According to ML-HSE06 with spin-orbit coupling where it matters, averaged at 300 K, over all directions, Au2MgS4 [R-3m] has a mean hole mass in HSE06 of 1.1 mₑ.